The (11-20) surface of MnFeIn2O6 in R3m (from the bulk band edges) was studied in ML-HSE06, where its ionization energy equals 6.26 eV. Na(110) on Ti-ended Ti2SC(0001) (211 MAX structure) was studied in ML-r2SCAN+rVV10 (remark: this method failed a lab check), where its work of separation equals 1.47 J m⁻². Within ML-HSE06, the (11-20) surface of Li2SrCr2Se5 in P3 (from the bulk band edges) is found to have an ionization energy of 5.37 eV. Within ML-r²SCAN, AlAg₂Sn₄Bi₂ in C2/m is found to have a heat of formation of 0.13 eV/atom. LaZrSb3 in Pbcm was studied in ML-r2SCAN+rVV10, where its elastic shear modulus equals 41.4 GPa. Co₅PtTe₁₂ in C2/m was studied in ML-r2SCAN+rVV10, where its heat of formation equals -0.20 eV/atom. Within ML-r2SCAN+rVV10 with HSE06 band edges, a substitutional manganese impurity at the scandium site in ScInS₃ in Cmc2₁ (remark: further charges may be stable) is found to have a trap level Et − Ev (0/-) of 0.88 eV. Within ML-r2SCAN+rVV10, Rb₂UBiS₄ in P2/m is found to have a heat of formation of -1.38 eV/atom. Within ML-r2SCAN+U, Cu₂ZnMn(AsO₄)₂ in C2/m is found to have an estimated Eg of 0.57 eV. ZnSiAl₂ in I4̄2d was studied in ML-r²SCAN, where its electronic contribution to the dielectric constant from r2SCAN equals 18.0. Within ML-HSE06 + spin-orbit coupling, the In₀.₈₁₂₅Ga₀.₁₈₇₅As₀.₇₅P₀.₂₅/In₀.₁₂₅Al₀.₆₈₇₅Ga₀.₁₈₇₅As₀.₆₂₅Sb₀.₃₇₅ heterojunction, strained to InP (001) (remark: this method failed a lab check) is found to have a valence band offset (In₀.₈₁₂₅Ga₀.₁₈₇₅As₀.₇₅P₀.₂₅ relative to In₀.₁₂₅Al₀.₆₈₇₅Ga₀.₁₈₇₅As₀.₆₂₅Sb₀.₃₇₅) of -0.10 eV. Within ML-r2SCAN+rVV10 with HSE06 band edges, zinc on the magnesium site in ordered Mg₀.₅Zn₀.₅S in I4̄2d (at the allowed chemical potentials that minimize its formation energy) (remark: further charges may be stable) is found to have a formation energy for EF in the middle of the band gap of -0.03 eV. Within ML-r²SCAN, LiTh₂Sn₆ in P3̄m1 is found to have an intrinsic resistivity at 300 K of 41.8 uOhm cm. Hf3Si2 on ZnSe(110) was studied in ML-r²SCAN, where its interface energy equals 0.54 J m⁻². Within ML-r²SCAN, a neutral vacant bismuth site in La₃Lu₃Bi₂O₁₂ in C2/c (Bi-rich conditions) is found to have a ΔEf of 3.76 eV. Within ML-r²SCAN, the (121) surface of Ag2ZnSnTe4 in I-4 is found to have a meta-GGA (r2SCAN) adsorption energy for *H of 0.07 eV. Within an ML model of a learned potential, melt-quenched amorphous La₀.₆₇Al₀.₁₈Si₀.₁₅O₁.₅₇₅ is found to have a mass per unit volume of 5.26 g/cc. Within ML-r2SCAN+rVV10 with HSE06 band edges, AgMg(110) on ZrO2(210) (polar orthorhombic hafnia structure) is found to have a Schottky barrier height for electrons of 1.24 eV. Within ML-r²SCAN, the (100) surface of La2ZrO5 in Cmcm is found to have a surface energy per unit area of 0.79 J m⁻². Within ML-r²SCAN, a film of W₃Cd on amorphous hafnium silicate, interfacial oxygen 7 nm⁻² (remark: a learned potential made the glass) is found to have an unrelaxed work of adhesion of 1.52 J m⁻². Y0.5Bi0.5Sc0.5In0.5O3/AgTa0.5Sb0.5O3 on SrHf0.5Ge0.5O3(001) was studied in an ML model of a dielectric-dependent hybrid + spin-orbit coupling (remark: this method failed a lab check), where its conduction band offset (AgTa₀.₅Sb₀.₅O₃ relative to Y₀.₅Bi₀.₅Sc₀.₅In₀.₅O₃) equals -1.11 eV. Within ML-r2SCAN and r2SCAN+rVV10, Mg₅SrO₆ in C2/m is found to have a static relative permittivity of 18.2. Within ML-r2SCAN+U and HSE06, Ac2Si2O7 in Pnma is found to have a static relative permittivity of 12.2. Within ML-r2SCAN+rVV10, the TaReTe₄ homobilayer (remark: this method failed a lab check) is found to have a work of separation of 0.347 J m⁻².